ML estimates for materials that may not exist (not first-principles results)

La2NiMg8 in P4/mmm
functional: ML-r2SCAN meta-GGA
phonon-limited resistivity at 300 K: 33 μΩ cm

Pr3AlC in Pm-3m, (100) surface
functional: ML-RPBE
adsorption energy of S by RPBE: -3.2 eV

Sr₃Ge₈Se₇S₄ in Pmma
functional: ML-r²SCAN+rVV10
shear modulus: 21 GPa

Sr3In2Ge in Pnma, (201) surface
functional: ML-r2SCAN meta-GGA
adsorption energy of H by r2SCAN: -0.6 eV

a-ZrO₂–TiTc interface
functional: ML-r2SCAN meta-GGA
remark: a learned potential made the glass; this method failed a lab check
effective work function: 3.9 eV

CsRbHf₆O₁₃ in Cm
functional: ML-r2SCAN meta-GGA
mean electron mass: 1.8 m_e

AcCu₃ in P1
functional: ML-PBEsol with spin–orbit coupling
phonon-limited resistivity at 300 K: 61 μΩ cm

Ga₂SnN₃(021) in Cmc2₁
functional: ML-r2SCAN meta-GGA
surface energy: 1.0 J/m2

Pt₁₂Ga₃Sn in P4/mmm
functional: ML-r2SCAN meta-GGA
shear modulus: 76 GPa

WB/GaN (101̄0) Schottky contact
functional: ML-r2SCAN meta-GGA
interface energy: 2.3 J/m²

β-Al0.25In0.25Ga1.5O3/β-Al1.5In0.5O3 on β-Ga2O3(001)
functional: an ML model of a dielectric-dependent hybrid with spin–orbit coupling
remark: this method failed a lab check
hole barrier from the first layer into the second: 0.3 eV

amorphous AlSeS (atomic ratio Al:Se:S = 12:17:71)
functional: ML-r²SCAN with HSE06's shift
remark: a learned potential made the glass; this method failed a lab check
estimated Tauc gap: 2.0 eV

Cs3Y(AsO4)2 in P21, Zn on Y's site
functional: ML-r²SCAN with HSE06 band edges
remark: further charges may be stable
transition level above valence band (0/-1): 1.9 eV

CaLaAuSe₃ in Cmcm
functional: ML-r²SCAN+rVV10
remark: without LO-TO splitting
top optical phonon: 193 cm-1

Hf2SiN4 in P-4m2
functional: ML-r2SCAN meta-GGA
shear modulus: 137 GPa

HfNiC₂(011̄5) in R3̄m
functional: ML-RPBE
adsorption energy of H by RPBE: -0.7 eV